Machine-learning estimates, not calculations

## Ru (0001)/TiN (001)
surrogate r2SCAN+rVV10 results
remark: this method has passed no lab check, and failed one on pairs that react
ideal work of separation: 2.77 J m-2

## cubic PaN (111) on a cubic Al (111) substrate
surrogate r2SCAN+rVV10 results
ideal work of separation: 3.02 J m-2

## Fm-3m PtSn2(110) on P-62m Pt2Ge(10-11)
surrogate r2SCAN+rVV10 results
ideal work of separation: 2.23 J m-2

## monoclinic TiS3 (001) on a HfO2 (001) [Pbca] substrate
surrogate r2SCAN+rVV10 results
ideal work of separation: 0.31 J m-2

## orthorhombic AlGaN2 (100) [wurtzite (11-20)] on a monoclinic ScTaO4 (110) substrate
surrogate r2SCAN+rVV10 results
ideal work of separation: 1.49 J m-2

## hexagonal NbSe2 (0001) on a rhombohedral Sb2Te2Se (0001) substrate
surrogate r2SCAN+rVV10 results
remark: this method failed a lab check: work of separation
ideal work of separation: 0.32 J m-2

## cubic MgAu (100) on a trigonal Ho2O2Se (0001) substrate
surrogate r2SCAN+rVV10 results
remark: this method failed a lab check: work of separation
ideal work of separation: 1.38 J m-2

## CuZn(110) on Ti2N(101) (anti-rutile structure)
surrogate r2SCAN+rVV10 results
remark: this method has passed no lab check, and failed one on pairs that react
ideal work of separation: 2.7 J m-2

## CuZn (110)/Re-terminated ReB2 (0001)
surrogate r2SCAN+rVV10 results
remark: this method has passed no lab check, and failed one on pairs that react
ideal work of separation: 3.95 J m-2

## orthorhombic Y3Ge5 (001) on a tetragonal V3B2 (100) substrate
surrogate r2SCAN+rVV10 results
ideal work of separation: 3.49 J m-2

## tetragonal Ba2ZnN2 (001) on a cubic NaF (100) substrate
surrogate r2SCAN+rVV10 results
ideal work of separation: 0.36 J m-2

## cubic Li (100) on an orthorhombic Cr3C (011) substrate
surrogate r2SCAN+rVV10 results
ideal work of separation: 2.5 J m-2